Neural-network predictions for known or invented materials (not simulated directly):

monoclinic RbTlGaAlS4 (space group P2_1/m) by ML-DFT (r2SCAN) → bulk modulus 22.1 GPa
48.2Ta2O5-30.4Y2O3-21.4HfO2 glass (mol%) by ML-r2SCAN+rVV10 (remark: a learned potential made the glass) → density 7.40 g/cm³